Compound & Symmetry & Case & Theory & Remark & Result \\
\hline
Si(001) contacted by ScAl3, with Ag segregation & - & - & ML-r2SCAN & - & γ_int 0.99 J m-2 \\
Pb(111) bonded to KBr(110) (rock salt structure) & - & - & ML-r2SCAN+rVV10 with HSE06 band edges & - & electron Schottky barrier 2.38 eV \\
Ni3Sn4(100) [C2/m] contact to Ba3Nb2O8(01-12) [R-3m] & - & - & ML-r2SCAN+rVV10 with HSE06 band edges & this method failed a lab check & electron Schottky barrier 2.05 eV \\
glassy 81.7GeO2–18.3Y2O3 (mol%) & - & - & ML-r2SCAN & a learned potential made the glass & form. energy -2.56 eV/atom \\
Mo5Cr & Pbcm & neutral Mo vacancy, Mo-rich conditions & ML-r2SCAN & - & defect formation energy 2.91 eV \\
KH4F5 & I4_1/a & - & ML-HSE06 & - & optical dielectric constant 1.86 \\
BaCu2Si2 & C2/m & - & ML-r2SCAN+rVV10 & - & B_0 70 GPa \\
Sr3Cu2BiAsO8 & R3 & O hopping between interstitial positions, path: the easiest & ML-r2SCAN on a learned potential's paths & - & activation barrier for hopping 0.96 eV \\
TlCuMnSe2 & P2_1/c & antisite Mn on the Tl sublattice & ML-HSE06 & further charges may be stable & (-/0) acceptor level above the valence band 1.51 eV \\
1L ZrNCl/ZrSiS interface & - & - & ML-r2SCAN+rVV10 with HSE06 band edges & this method failed a lab check & electron Schottky barrier 0.34 eV \\
Cu2VO3(PO4) & Cm & - & ML-r2SCAN and HSE06 & - & optical dielectric constant 3.72 \\
AlAs(110) [F-43m] covered by Gd2Ti2O7(100) [Fd-3m] & - & - & ML-r2SCAN+rVV10 & this method failed a lab check & W_sep 1.35 J m-2 \\
LiRhSe2 & P-3m1 & - & ML-r2SCAN & - & effective mass of a hole (m*_h) 1.22 m₀ \\
Dy3Y2Hf5N10 & P4222 & - & ML-r2SCAN, quasi-harmonic to first order & - & r2SCAN-calculated average linear thermal expansivity at T = 300 K 6.8 ×10⁻⁶ K⁻¹ \\
Ti3W4C7 (10-11) surface & R-3m & - & ML-r2SCAN & - & r²SCAN ΔE_ads(S) -2.79 eV \\
Ta3Fe7NiPt & P3m1 & - & ML-r2SCAN & - & intraband plasma frequency 2.11 eV \\
Rb6LaBiP4O16 & R3m & - & ML-HSE06 & - & optical dielectric constant 2.67 \\
BiCuTeO6 & P2/c & - & ML-r2SCAN & - & estimated bandgap energy 0.44 eV \\
Nb(110) bonded to Li-terminated LiAlO2(101) (γ-LiAlO2 structure) & - & - & ML-r2SCAN+rVV10 & this method failed a lab check & W_sep 1.16 J m-2 \\
C3H7N3O4S & P2_1/c & - & ML-r2SCAN+rVV10 & - & effective mass of a hole (m*_h) 10.5 m₀ \\
KTl2NO4 & Pmn2_1 & - & ML-r2SCAN+rVV10 & - & effective mass of a hole (m*_h) 1.03 m₀ \\
Ti4PdAg5 & P4/mmm & - & ML-r2SCAN & - & formation energy from the elements -0.05 eV/atom \\
Na7As2H & R-3m & - & ML-r2SCAN+rVV10 & - & rigidity modulus 14.6 GPa \\
Ca6HfS8 & Fm-3m & substitutional Br impurity at the S site & ML-HSE06 & further charges may be stable & (0/+) donor level above the valence band 3.18 eV \\